Estimates for ideal, clean interfaces

orthorhombic KO (110)/orthorhombic LiC (112); surrogate r²SCAN+rVV10; work of separation: 0.7 J/m2
face-centered cubic Pt (110)/trigonal SiO2 (10-10); surrogate r²SCAN+rVV10 (remark: this method failed a lab check: work of separation); work of separation: 2.32 J/m2
P-3m1 La2O2S(01-11) on Fm-3m Mg2Sn(110); surrogate r²SCAN+rVV10; work of separation: 0.78 J/m2
cubic Ti2C (110)/orthorhombic LaYO3 (100); surrogate r²SCAN+rVV10 (remark: this method failed a lab check: work of separation); work of separation: 2.58 J/m2
4H SiC (10-10)/tetragonal MnF2 (101); surrogate r²SCAN+rVV10; work of separation: 1.98 J/m2
Fm-3m Li2O(111) on F-43m BP(111)B; surrogate r²SCAN+rVV10; work of separation: 1.31 J/m2
CuAu(101) on TiSi(110) (FeB structure); surrogate r²SCAN+rVV10 (remark: this method has passed no lab check, and failed one on pairs that react); work of separation: 2.38 J/m2
I4/mmm Ba4Sb2O(001) on Fm-3m SrO(100); surrogate r²SCAN+rVV10; work of separation: 0.56 J/m2